Surrogate-model predictions

At the surrogate HSE06 hybrid DFT level, Hf on C's site next to interstitial Be in 4H-SiC (P63mc) shows an association energy for Hf$_{C}^{2+}$ + Be$_{i}^{2+}$ → (Hf$_{C}$-Be$_{i}$)$^{4+}$ (energy cost of separating the pair) of -0.54 eV.
At the ML-r2SCAN meta-GGA level, Al$_{i}$ migration in orthorhombic HfO$_2$ (No. 29) (polar orthorhombic, q = -1) shows a migration barrier of 1.53 eV.
At the ML-predicted HSE06 hybrid DFT level, Se migration by the vacancy mechanism in CdTe (F-43m) (zinc-blende, on Te's site, paired with a vacancy of Te, charge +2) shows a migration barrier of 1.44 eV.
At the surrogate HSE06 hybrid DFT level, Li at the In position complexed with Sb at the In position in bixbyite In$_2$O$_3$ (No. 206) shows an association energy for Li$_{In}^{0}$ + Sb$_{In}^{2+}$ → (Li$_{In}$-Sb$_{In}$)$^{2+}$ (energy cost of separating the pair) of 0.54 eV.
At the ML-HSE06 hybrid DFT level, C on O's site next to a vacancy of O in hexagonal La2O3 (P-3m1) shows an association energy for C$_{O}^{2-}$ + V$_{O}^{+}$ → (C$_{O}$-V$_{O}$)$^{-}$ (energy cost of separating the pair) of 0.65 eV.
According to ML-predicted r2SCAN meta-GGA, As$_{i}$ migration in cubic C (No. 227) (diamond-cubic, q = 0) has a migration barrier of 3.96 eV.
According to ML-predicted HSE06 hybrid DFT, Ba at the Al position complexed with F at the As position in zinc blende AlAs (No. 216) (remark: shallow levels aren't counted) has a transition level ε(+/-) measured from the VBM of 1.28 eV.
At the estimated HSE06 hybrid DFT level, K on Hf's site next to N on O's site in HfSiO4 (I41/amd) (remark: shallow levels aren't counted) shows a transition level ε(3+/2+) measured from the VBM of 1.1 eV.
According to ML-estimated HSE06 hybrid DFT, Br at the N position complexed with Ta at the B position in cubic BN has an association energy for Br$_{N}^{2+}$ + Ta$_{B}^{0}$ → (Br$_{N}$-Ta$_{B}$)$^{2+}$ (energy cost of separating the pair) of 0.94 eV.
At the surrogate HSE06 hybrid DFT level, Cl at an interstitial site complexed with Na at an interstitial site in wurtzite AlN (remark: shallow levels aren't counted) shows a transition level ε(+/0) measured from the VBM of 2.71 eV.
At the ML-predicted HSE06 hybrid DFT level, Ba at the Ga position complexed with C at the N position in hexagonal GaN shows an association energy for Ba$_{Ga}^{+}$ + C$_{N}^{+}$ → (Ba$_{Ga}$-C$_{N}$)$^{2+}$ (energy cost of separating the pair) of 2.14 eV.
At the estimated r2SCAN meta-GGA level, Ga$_{i}$ migration in cubic MgO (No. 225) (rock-salt, q = -1) shows a migration barrier of 0.92 eV.